Estimates, from a fitted model

compound | ML-estimated atomic volume [Å³ per atom]
NbO4V: 11.00
Al6Na2Sc3: 20.2
Cl5H10N2OY: 13.33
BNaO6Si2: 11.03
Al6BrCaH6NO3: 13.48
B9Co14HoY4: 11.28
BMoO6Pr: 12.53
YbAl3Pt2: 17.34